| Crystal | Space group | Theory | Remark | ω_max(Γ) [cm⁻¹] |
|---|---|---|---|---|
| Ag2HfIrO5 | C2/m, no. 12 | ML-r2SCAN | without LO-TO splitting | 714 |
| Nb6Sr2VZn | P21/c, no. 14 | ML-r2SCAN | without LO-TO splitting | 280 |
| Bi7Pd9 | I4/mmm | ML-r2SCAN | without LO-TO splitting | 163 |
| Cr3Mg2S8Sc | R-3m, no. 166 | ML-r2SCAN+rVV10 | without LO-TO splitting | 387 |
| Al6O19P4 | C2, no. 5 | ML-r2SCAN | without LO-TO splitting | 1241 |
| Li3SbO3 | I-43m | ML-r2SCAN | without LO-TO splitting | 729 |
| BaHIO | P-4m2, no. 115 | ML-r2SCAN | without LO-TO splitting | 3283 |
| FeMg2O12Si4Zn | C2, no. 5 | ML-r2SCAN+U | without LO-TO splitting | 1050 |